Machine-learning estimates:

At the ML-DFT-r2SCAN level, Sc3Fe4Ni24Pt6Rh2 (C2/m) shows a characteristic Debye temperature Θ of 409 K. According to ML-DFT-r2SCAN, ScHf3Pd4 (No. 6) has a characteristic Debye temperature Θ of 216 K. At the ML-DFT-r2SCAN level, TaInMo2O8 (No. 15) shows a characteristic Debye temperature Θ of 491 K. At the ML-DFT-r2SCAN level, Ni3Ir2Ga3 (Cmmm) shows a characteristic Debye temperature Θ of 371 K. At the ML-DFT-r2SCAN level, Zn3CaO4 (No. 31) shows a characteristic Debye temperature Θ of 361 K. According to ML-r2SCAN+rVV10, Sc5Ga2Bi2 (No. 64) has a characteristic Debye temperature Θ of 298 K. At the ML-DFT-r2SCAN level, Bi6Se5S (C2/m) shows a characteristic Debye temperature Θ of 163 K. At the ML-DFT-r2SCAN level, Ir2YAl (I4/mmm) shows a characteristic Debye temperature Θ of 309 K. At the ML-DFT-r2SCAN level, Sc5Ru4Au (No. 123) shows a characteristic Debye temperature Θ of 346 K. At the ML-DFT-r2SCAN level, Eu3Bi2Sb4Ir6 (No. 6) shows a characteristic Debye temperature Θ of 221 K. At the ML-DFT-r2SCAN level, Fe2PdSn (No. 63) shows a characteristic Debye temperature Θ of 283 K. According to ML-r2SCAN+rVV10, Rb2ReCl6 (No. 225) has a characteristic Debye temperature Θ of 174 K. According to ML-r2SCAN+rVV10, UNb2Se2S4 (No. 160) has a characteristic Debye temperature Θ of 248 K. At the ML-DFT-r2SCAN level, Ca2Sc2Sn2O (No. 139) shows a characteristic Debye temperature Θ of 364 K. At the ML-DFT-r2SCAN level, TiTa3Mg4 (P4/mmm) shows a characteristic Debye temperature Θ of 311 K. At the ML-DFT-r2SCAN level, Ir2CuN (Cmcm) shows a characteristic Debye temperature Θ of 354 K. At the ML-DFT-r2SCAN level, ScPdGa2 (Cmcm) shows a characteristic Debye temperature Θ of 361 K. According to ML-DFT-r2SCAN, CrRhPd2 (P4/mmm) has a characteristic Debye temperature Θ of 382 K. At the ML-DFT-r2SCAN level, Sr3Ge2P4 (No. 14) shows a characteristic Debye temperature Θ of 347 K. According to ML-DFT-r2SCAN, Sr3Sc27Al6IrPt4 (No. 123) has a characteristic Debye temperature Θ of 312 K. At the ML-DFT-r2SCAN level, Dy2Ti2O7 (P21) shows a characteristic Debye temperature Θ of 521 K. At the ML-DFT-r2SCAN level, Hf5Hg3 (I4/mcm) shows a characteristic Debye temperature Θ of 219 K. At the ML-DFT-r2SCAN level, MgZr3Cu2O12 (No. 29) shows a characteristic Debye temperature Θ of 509 K. According to ML-r2SCAN+rVV10, Al2SbAs (I-42d) has a characteristic Debye temperature Θ of 341 K.